Estimates, from a fitted model

ML-estimated bulk modulus B [GPa]
Ni2Ge: 178
Au2Ge (No. 191): 122
Ti0.9Y0.1Si0.9: 141
Ba2Zn2P3: 51
KSbSe6Te: 19.8
Al7Se10 (No. 155): 36.9
Ca0.9Sr0.1Co1.86As2: 64
AlCsO8Si3: 60
AlCTm: 121
Mg0.46Sr0.52Na0.54V0.48Si2O6: 108
AlO6PbRbTe: 106
Ag4CaO6S: 74
AgH: 55
Mn0.92Ni0.08Se: 49.7
GaGe3HoO12Te: 125
DyGa3N4O12: 56
Br6Cs2Se: 14.1
Al2Mn3S12Si3: 56
Ir7B3: 338
Cl8Fe2Sr: 19.7
CaIF: 24.4
As6Y (No. 221): 58
AlN2: 267
DyS4V: 60